## amorphous GeO₂-doped ZrO₂ (9 mol% GeO₂)
ML-r2SCAN results
remark: a learned potential made the glass
zero-frequency dielectric constant: 22.4

## a-MgO-Y₂O₃-SiO₂ (molar ratio 64.6:24.2:11.2)
an ML model of a learned potential results
density: 4.00 g/cm3

## a-Ti₀.₅₅Si₀.₃₁Y₀.₀₉Sc₀.₀₅O₀.₉₆N₀.₆₄
ML-HSE06 results
remark: a learned potential made the glass
estimated electronic band gap taking tail states into account: 2.99 eV

## BeGeF4 (Pnma)
ML-TASK results
estimated energy band gap: 6.76 eV

## RbMnCl₃·2H₂O (P1̄)
ML-r2SCAN+U results
electronic part of the relative permittivity (ε_el): 2.59

## amorphous Ti0.7Mg0.3O1.7 on AlGaAs2
ML-r2SCAN with hybrid band edges results
remark: a learned potential made the glass; this method failed a lab check
electron tunneling barrier: 0.15 eV

## Ac₃Br₂NaO₄ (Amm2)
ML-HSE06 results
estimated energy band gap: 4.56 eV

## a-Se₇₃As₁₉Sb₈
ML-r2SCAN with HSE06's shift results
remark: a learned potential made the glass; this method failed a lab check
estimated optical band gap (Tauc): 1.41 eV

## CrMn₂O₆Pt (P2/c)
ML-r2SCAN+U and HSE06 results
electronic part of the relative permittivity (ε_el): 7.16

## Cs₄MgO₈Rb₂TeV₂ (P3̄m1)
ML-r2SCAN results
enthalpy of formation: -2.29 eV atom⁻¹

## Al(111) on TiSi2(111) (C54 structure)
ML-r2SCAN+rVV10 results
remark: this method failed a lab check
interfacial work of separation: 1.87 J/m²

## Sc3Bi (I4/mmm), (310) surface
ML-r2SCAN results
vacuum work function: 3.34 eV

## H₄Hg₃Pt₄Rb₈ (P4₂/mnm)
ML-HSE06 results
estimated energy band gap: 1.19 eV

## Ge₂P₂Sr (P4₂mc), point defect Se(P)
ML-DD-RSH-CAM results
remark: further charges may be stable
(+1/0) defect level above the top of the valence band: 1.16 eV

## bismuth tellurochloride(112̄0) surface (P6₃mc), from the bulk band edges
ML-HSE06 results
IP: 5.83 eV

## Ge(110)–ScRh₃ interface
ML-r2SCAN with HSE06 band edges results
remark: this method failed a lab check
Schottky barrier to the conduction band: 0.56 eV

## a-Ga₂O₃-Al₂O₃-SiO₂-SrO (molar ratio 36.1:31.9:16.8:15.1)
ML-r2SCAN+rVV10 results
remark: a learned potential made the glass
modulus of elasticity: 105 GPa

## vanadium aluminum carbide (P6₃/mmc)
ML-PBEsol with spin–orbit coupling results
electron-phonon resistivity at 300 K: 17.1 uOhm cm

## As₂GaMg₃P (C222₁)
ML-r2SCAN+rVV10 results
shear modulus G: 34.4 GPa

## Hf₁₆O₃₁Te (P1)
ML-HSE06 results
estimated energy band gap: 3.35 eV

## alpha-boron suboxide, point defect Cl(O)
ML-r2SCAN with HSE06 band edges results
remark: further charges may be stable
(+1/0) defect level above the top of the valence band: 2.63 eV

## CGa₄N₈Sr₃Zn (P2₁/m)
ML-r2SCAN results
electronic part of the relative permittivity (ε_el): 5.12

## Pt(111)/calcite-type MgCO₃(101̄4) stack
ML-r2SCAN+rVV10 with HSE06 band edges results
Schottky barrier to the conduction band: 3.73 eV

## CuGaIrNi (F4̄3m)
ML-r2SCAN results
free-carrier plasma frequency: 5.31 eV